ML-r2SCAN+rVV10 with HSE06 band edges predicts that In(110) on an InGaSb2(100) [zincblende (110)] substrate (remark: this method failed a lab check) has an electron barrier of 0.08 eV.
ML-r2SCAN+rVV10 with HSE06 band edges predicts that TiN(100) on an AlSb(110) substrate (remark: this method failed a lab check) has an electron barrier of 1.14 eV.
ML-r2SCAN+rVV10 with HSE06 band edges predicts that CuAl2(110) on a Bi2Se3(0001) substrate (remark: this method failed a lab check) has an electron barrier of -0.87 eV.
ML-r2SCAN+rVV10 with HSE06 band edges gives Co2B(101) on a SrCuAs(10-10) substrate (remark: this method failed a lab check) an electron barrier of 0.71 eV.